Learned estimates of DFT results for materials that may not exist (not simulated directly):

Rb4ZrTiAg3RhO9 (P21); ML-DFT-r2SCAN; energy of formation -1.8 eV per atom